Neural-network predictions for known or invented materials (not calculations).

Calculations on AsS$_7$Sc$_8$ (No. 12) with ML-r2SCAN yield a shear modulus of 61 GPa.